# Values estimated by a neural network for possibly hypothetical materials

HMgPt in P-6m2 | ML-r2SCAN+rVV10 | cohesive energy per atom: 3.86 eV per atom
Ca6N2Te3 in I4/mmm | ML-r2SCAN+rVV10 shifted to the HSE06 gap | direct absorption onset at α = 1 μm⁻¹: 2.40 eV
F-43m InAs(110) on Fm-3m HfO2(110) | ML-r2SCAN+rVV10 with HSE06 band edges | conduction band lineup (InAs measured from HfO2): -2.32 eV
Ge7Po4S24Zr in P-31m | ML-r2SCAN+rVV10 shifted to the HSE06 gap | index of refraction n for 589 nm light: 3.22